According to ML-r²SCAN+rVV10 with HSE06 band edges, a KLaTe$_{2}$(01$\bar{1}$2) (R$\bar{3}$m)/GaAs(110) (F$\bar{4}$3m) junction has a valence band lineup (film measured from the substrate) of -0.44 eV. At the ML-PBEsol level, ClF·HF in P21/m shows a bulk modulus B$_{0}$ of 13.1 GPa. At the ML-r²SCAN+rVV10 level, Cd2PaP3 in C2/m (remark: without LO-TO splitting) shows an ω$_{max}$(Γ) of 337 1/cm. At the ML-r²SCAN+rVV10 level, amorphous Al53Mo47 oxynitride with 10% N (remark: a learned potential made the glass) shows an elastic modulus of 100 GPa. According to ML-r²SCAN+rVV10, bilayer HfSiTe4 (remark: this method failed a lab check) has a work of adhesion (W$_{ad}$) of 0.336 J m⁻². According to ML-RPBE, Tl$_{4}$Mn$_{4}$O$_{13}$(310) surface in No. 216 has a DFT-RPBE adsorption energy E$_{ads}$ of Cl of 0.26 eV. At the ML model of a learned potential level, amorphous Sc57Si35La8 oxide shows a dens. of 3.59 g/cm³. At the ML-HSE06 level, Ag$_{2}$NiMnO$_{4}$ in No. 10 shows a clamped-ion dielectric permittivity ε(∞) of 7.08. According to ML-r2SCAN, Y$_{2}$Ag$_{2}$Mn(013) surface in No. 71 has a WF of 3.42 eV. According to ML-r²SCAN+U, the (11-1) surface of MgNiP2O7 in C2 (from the bulk band edges) has an ionization potential (IP) of 8.79 eV. At the ML-r2SCAN level, Rh$_{3}$PdIn in No. 62 shows a bulk modulus B$_{0}$ of 203 GPa. At the ML-r2SCAN level, Zr$_{4}$Rh$_{2}$C$_{3}$(0001) surface in No. 164 shows a WF of 4.25 eV.